Calculated results with some random noise added

B_int(+3) in InGaZnO4 (P2/m) (ordered crystalline) was studied in approximate r2SCAN, where its migration enthalpy (along [0 1 0]) equals 1.64 eV.

Mg on Al's site next to Mg on Al's site in α-Al2O3 was studied in approximate HSE06, where its charge-neutral pair binding energy equals 0.19 eV.

The O_As-H_i complex in zinc-blende AlAs (F-43m) was studied in approximate HSE06, where its fixed-charge binding energy for O_As(+1) + H_i(-1) → O_As–H_i(0) equals 2.11 eV.

The Sr_Hf substitutional defect adjacent to the Ti-on-Hf substitution in HfZrO4 (Pc) (an ordered alloy) was studied in approximate HSE06, where its ε(-3/-4) − E_V equals 5.18 eV.